Estimates for ideal, clean interfaces

Within estimated r2SCAN+rVV10, WSi₂(001) (I4/mmm) on Pt(100) (Fm3̄m) is found to have a work of separation per unit area of 5.36 J/m2. Within estimated r2SCAN+rVV10, Pm-3m Fe4N(111) on Fd-3m PrMg2(111) is found to have a work of separation per unit area of 2.82 J/m2.